We used a machine-learned model to estimate what the named method would give for every value below; these are not calculations or measurements. Some random noise has been added.

As for the Ag–Au complex (Ag_Si–Au_i) in sinoite (Si2N2O), the binding energy (positive if they attract) (between neutral defects) with ML-predicted hybrid DFT (HSE06) comes out at about 2.4 eV.
For the Cu_i–Se_N complex in alpha-GaN, the binding energy E_b (positive if bound) for neutral defects expected from ML-predicted hybrid DFT (HSE06) is about 0.3 eV.
In the case of the Ti–Na complex (Ti_i–Na_i) in zinc-blende GaAs, the complex binding energy for neutral pair from neutral constituents (energy cost of separating the pair) from ML-predicted hybrid DFT (HSE06) is 0.7 eV.
Estimated E_bind (neutral pair from neutral constituents, energy cost of separating the pair) for Sc_i–Y_W in 2H-S2W (P63/mmc) (ML-predicted hybrid DFT (HSE06)): 2.0 eV.
Estimated complex binding energy for neutral defects (> 0 is attractive) for H on S's site next to Si on S's site in zinc-blende ZnS (F-43m) (ML-predicted hybrid DFT (HSE06)): about 1.3 eV.
For a system consisting of Bi$_{\mathrm{O}}$–Cu$_{\mathrm{Sn}}$ in cassiterite (SnO$_{2}$), the ML-predicted hybrid DFT (HSE06) binding energy E$_{b}$ for neutral defects (isolated defects minus complex) is 5.6 eV.
This section concerns the Sn_W substitutional defect immediately neighbouring a single As atom replacing S in single-layer WS₂ (remark: all defects neutral), whose pairwise binding energy in ML-predicted hybrid DFT (HSE06) is about 1.0 eV.
Within ML-predicted hybrid DFT (HSE06), the Eb (isolated defects minus complex) for neutral pair from neutral constituents for an interstitial Zn atom complexed with a Hf vacancy defect (Zn_i–Vac_Hf) in monoclinic hafnium zirconium oxide (HfZrO4) (#7, ordered alloy structure) comes to 9.16 eV.
When a defect pair of a Ru substitutional on Si and the Na interstitial in HfSiO4 (#141) is treated with ML-predicted hybrid DFT (HSE06), the binding energy of the complex (isolated defects minus complex) for neutral defects is 5.22 eV.
Modelling interstitial Co next to interstitial Mo in zinc-blende CdTe (F-43m) with ML-predicted hybrid DFT (HSE06), one finds that the binding energy E_b (neutral pair from neutral constituents, > 0 is attractive) is 2.39 eV.
ML-predicted hybrid DFT (HSE06) | the Zr_Zn–H_Te pair in cubic zinc telluride | E_b (isolated defects minus complex) for neutral pair from neutral constituents | about 1.0 eV
In the ML-predicted hybrid DFT (HSE06) description of a Be–Hf defect pair (Be_Al–Hf_i) in rhombohedral perovskite lanthanum aluminate, the complex binding energy for neutral pair from neutral constituents (positive if bound) is 8.41 eV.
Using ML-predicted hybrid DFT (HSE06), we find that the pair binding energy (energy released on pairing) for neutral defects for Ag at an interstitial site paired with Hf incorporated on the W sublattice (Ag_i–Hf_W) in 2H-WSe2 is about 1.4 eV.
If you need the E_bind for neutral defects (energy cost of separating the pair) for the cobalt–molybdenum complex (Co_{i}–Mo_{i}) in 4H-silicon carbide, ML-predicted hybrid DFT (HSE06) gives about 1.9 eV.
